Approximate values from a learned model for real and hypothetical materials (not simulated directly).

| crystal | symmetry | functional | remark | result |
|---|---|---|---|---|
| In-Te-O glass (cation ratio In:Te = 77:23) | - | ML-r²SCAN+rVV10 | a learned potential made the glass | density 6.53 g/cm³ |
| Ti<sub>4</sub>WC<sub>5</sub> | C2/m | ML-DFT (r2SCAN) | - | mean linear thermal expansion at 300 K 6.2 ppm/K |
| interface between CaAl and ZrO<sub>2</sub> | - | ML-DFT (r2SCAN) | a learned potential made the glass; this method failed a lab check | effective work function 3.54 eV |
| Cr<sub>3</sub>Fe<sub>6</sub>Co<sub>2</sub>Si<sub>11</sub> | P4 | ML-DFT (r2SCAN) | - | shear modulus 149 GPa |
| Sr2NbN3 | Cmc21 | ML-hybrid DFT (HSE06) | - | estimated band gap 3.33 eV |
| 4H-SiC(0001) covered by Er<sub>2</sub>Pt | - | ML-DFT (r2SCAN) | - | interface energy 1.28 J/m² |
| Ti<sub>2</sub>POY | Pbca | ML-r²SCAN+rVV10 | - | estimated band gap 0.00 eV |
| Sc<sub>5</sub>TiCu<sub>4</sub> | P4/mmm | ML-DFT (r2SCAN) | - | energy of formation -0.17 eV/atom |